Compound	Functional	Remark	Result
Nb₂₂.₁Bi₉O₆₈.₈ glass	ML-r2SCAN+rVV10	a learned potential made the glass	density 5.6 g/cm³
glassy iron-tantalum-nickel (85 at.% Fe, 11 at.% Ta and 4 at.% Ni)	ML-r2SCAN	a learned potential made the glass	formation energy 0.1 eV/atom